Machine-learning estimates, not calculations

Formula  Symmetry  System  Method  Binding energy (positive if bound) for p-type limit, EF = Ev [eV]
InGaZnO4  P2/m  pair made of tin incorporated on the indium sublattice and magnesium incorporated on the indium sublattice (Sn(In)–Mg(In)), an ordered alloy  ML-estimated hybrid DFT (HSE06)  -0.06